Estimates from a network trained on simulations for known or invented materials

Within ML-r²SCAN, a-Si₀.₇₄Al₀.₂₆O₁.₄₁N₀.₃₁ (remark: a learned potential made the glass) is found to have a formation energy of -2.55 eV/atom.
Within ML-r²SCAN, triclinic HfNH (space group P1, triclinic) is found to have a hole mass of 0.76 m_e.
Within ML-r2SCAN, quasi-harmonic to first order, cubic Sc₃Li₃Sb₄ (space group I4̄3d, cubic) is found to have a mean linear thermal expansion at 300 K by r2SCAN of 18.4 10⁻⁶/K.
Within ML-PBEsol, orthorhombic Ca₂Sc₇Ag₇P₁₄Pt (space group Cmcm, orthorhombic) is found to have a bulk modulus of 98 GPa.
Within ML-r²SCAN, tetragonal TiNiZn₃ (space group P4/nmm, tetragonal) is found to have an energy of formation of -0.24 eV per atom.
monoclinic NaAg₃Ta₄O₁₂ (space group Pm, monoclinic) was studied in ML-r²SCAN, where its estimated band gap equals 2.37 eV.
Within ML-r²SCAN, amorphous Al53Si33Ti9Sc5 oxynitride with 30% N (remark: a learned potential made the glass) is found to have a formation energy of -2.47 eV/atom.
Within ML-r²SCAN, BaTe3O9 (space group P21) (remark: without LO-TO splitting) is found to have a top optical phonon of 808 cm⁻¹.